Formula, Space group, Case, Method, Migration energy barrier [eV]
AuGeP, C2, "Au migration by the interstitial mechanism, path: the easiest", ML-r2SCAN on a learned potential's paths, 0.6
URbCsSe2S2, Fdd2, "S vacancy diffusion, ion charge: -2, path: the easiest", ML-HSE06 on a learned potential's paths, 0.7
CuYBaTe3, Cmcm, "Cu vacancy diffusion, ion charge: 1, path: the easiest", ML-HSE06 on a learned potential's paths, 1.4
La4Rb2O4Te3, I4/mmm, "La diffusing interstitially, ion charge: 2, path: the easiest", ML-r2SCAN on a learned potential's paths, 1.2
ZnK2Cl4, P4/mmm, "Cl diffusing interstitially, ion charge: -1, path: the easiest", ML-r2SCAN+rVV10 on a learned potential's paths, 0.3
K2Se3S22, C2, "S vacancy diffusion, ion charge: 2, path: the easiest", ML-HSE06 on a learned potential's paths, 0.7
Sc4CS3, C2/m, "C migration by the interstitial mechanism, path: the easiest", ML-r2SCAN on a learned potential's paths, 1.1
Zr7Ba2O16, R-3, "Ba vacancy diffusion, ion charge: 2, path: the easiest", ML-r2SCAN on a learned potential's paths, 1.3
Ru2SrO6, P-31m, "Sr diffusing interstitially, ion charge: 2, path: the easiest", ML-r2SCAN on a learned potential's paths, 0.9
Sc3C4, P4/mnc, "Sc migration by the vacancy mechanism, path: the easiest", ML-r2SCAN on a learned potential's paths, 1.7
In2CdVTe4, P4, "In migration by the interstitial mechanism, charge: 1, path: the easiest", ML-r2SCAN+rVV10 on a learned potential's paths, 0.3
NaCa2OsO6, P21, "Na migration by the vacancy mechanism, path: the easiest", ML-r2SCAN on a learned potential's paths, 0.9
MgSc2O(BO3)2, R-3c, "Mg migration by the interstitial mechanism, charge: 2, path: the easiest", ML-HSE06 on a learned potential's paths, 0.9
GaRu5Ta2B2, P4/mbm, "B vacancy diffusion, path: the easiest", ML-r2SCAN on a learned potential's paths, 3.3
SrSeO4, I41/a, "Sr vacancy diffusion, ion charge: 2, path: the easiest", ML-HSE06 on a learned potential's paths, 2.0
GaPtSr2N, P42/mcm, "Ga vacancy diffusion, path: the easiest", ML-r2SCAN on a learned potential's paths, 1.6